Crystal  Symmetry  System  Functional  Remark  Result
KLaSe2 (potassium lanthanum selenide)  R-3m  (10-14) facet, from the bulk band edges  ML-r²SCAN+rVV10  -  IP 5.1 eV
a-SiO2/a-HfO2 heterostructure with a ternary oxide interlayer of 50 cation% Ca and 50 cation% Lu at a cation sheet density of 10.9×10¹⁴ cm⁻²  -  -  ML-DFT (r2SCAN)  a learned potential made the glass; this method failed a lab check; the HfO2 is largely crystalline  threshold voltage shift -0.59 V
NbN(10-11) [P-6m2] on a CdS(110) [F-43m] substrate  -  -  ML-r²SCAN+rVV10  this method failed a lab check  work of interfacial separation 2.4 J m⁻²
SrTcO3 (strontium technetium oxide)  Pm-3m  (100) facet  ML-DFT (r2SCAN)  -  IP 3.2 eV